Estimated by a model fitted to DFT

estimated r²SCAN+rVV10 run on fcc Ag(111) grown on B2 PrMg(100) finished: work of separation per unit area = 1.81 J m⁻²
estimated r²SCAN+rVV10 run on cubic FeCo(110) grown on η′-Cu6Sn5(100) finished: work of separation per unit area = 2.85 J m⁻²
estimated r²SCAN+rVV10 run on Cmcm TaB(111) on Pnma Co2Si(101) finished: work of separation per unit area = 5.42 J m⁻²
estimated r²SCAN+rVV10 run on C15 HfMo2(100) grown on tetragonal BaMoO4(112) (remark: this method failed a lab check: work of separation) finished: work of separation per unit area = 1.9 J m⁻²